compound; symmetry; functional; conduction-band effective mass parallel to the ab plane [m₀]
TlHg6Te4I5; I4/m; ML-r2SCAN+rVV10; 0.44
SrCa7Ce2N10; P42/m; ML-r²SCAN; 6.5
KTlSbICl6; R3, #146; ML-r2SCAN+rVV10; 1.42
Ag2AtBr; P3m1; ML-r2SCAN+rVV10; 0.164
rubidium yttrium vanadium bromide RbYVBr6; P312, #149; ML-r2SCAN+U+rVV10; 6.2
lanthanum praseodymium tin iodide LaPrSnI2; P3m1, #156; ML-r2SCAN+rVV10; 0.29
calcium tantalum vanadium oxide Ca3Ta2VO9; P-3m1, #164; ML-r2SCAN+U; 0.95
potassium bismuth palladium fluoride KBiPdF6; P4_2nm, #102; ML-r²SCAN; 21.9
BaRuSbO6; P312, #149; ML-r²SCAN; 2.83
FrInSiSe4; I-4, #82; ML-r2SCAN+rVV10; 0.34
Ba5Zr2Si3N10; I-4m2, #119; ML-r²SCAN; 0.88
AlInH2Br2Cl2; R-3m, #166; ML-r²SCAN; 0.49
GdSO4; I4_1/amd, #141; ML-r2SCAN+U; 26.3
Na2KHfOF5; I4mm, #107; ML-r²SCAN; 0.59
rubidium potassium indium bromide RbK2InBr6; R-3, #148; ML-r2SCAN+rVV10; 0.74
strontium manganese niobium oxide Sr2MnNbO6; I4/m, #87; ML-r2SCAN+U; 0.66